About these data: all values are estimated by a machine-learned model of the named method and are neither calculated nor measured. Some random noise has been added.

In the case of interstitial Nb next to interstitial Zn in wurtzite GaN (P63mc), the binding energy for neutral defects (positive means attraction) from ML-HSE06 hybrid DFT is about 1.1 eV.
Method: ML-HSE06 hybrid DFT; property: pairing energy for neutral defects (isolated defects minus complex); structure: the complex formed by a Ni interstitial defect and a Pd interstitial defect in bixbyite In<sub>2</sub>O<sub>3</sub>; value: 1.61 eV.
With ML-r2SCAN meta-GGA, the bulk-to-interface transfer energy (dopant energy at the best interface site minus that in the semiconductor) for an extra Na atom between lattice sites at the Au/Si(111) interface (remark: an idealized interface) is about -2.53 eV.
If you need the complex binding energy (energy cost of separating the pair) for neutral defects for a pair made of a Pt atom occupying a Si lattice site and S at an interstitial site (Pt_Si–S_i) in zincblende SiGe (an ordered alloy), ML-HSE06 hybrid DFT gives about 0.84 eV.
For a system consisting of an overlayer of Ga(010) on fluorite-type ThO₂(110) with N impurities at 2.7e14 cm⁻² at the buried interface (remark: this method failed a lab check: a work of adhesion's change between two substrates), the ML-r²SCAN+rVV10 relaxed film-substrate work of separation is about 1.3 J/m2.
Here the complex binding energy (neutral defects, > 0 is attractive) for a complex of oxygen on a lattice site and vanadium on a lattice site in α-Ge is given by ML-HSE06 hybrid DFT as 2.32 eV.
For the complex binding energy (neutral defects, energy cost of separating the pair) of interstitial B next to interstitial Zn in diamond cubic Si (Fd-3m), ML-HSE06 hybrid DFT yields 1.6 eV.
The ML-HSE06 hybrid DFT data give the binding energy (positive if they attract) (between neutral defects) for a Sb-on-Si substitution complexed with a W-on-Ge substitution in zinc blende Si0.5Ge0.5 (#216, an ordered alloy) as 1.53 eV.
